K2B(AsO4)2·2H2O (space group P-1, #2) by ML-r2SCAN+U and HSE06 -> static dielectric constant 5.74
Pt(100)/CsO(011) interface by ML-r2SCAN+rVV10 (remark: this method failed a lab check) -> work of separation 0.78 J/m²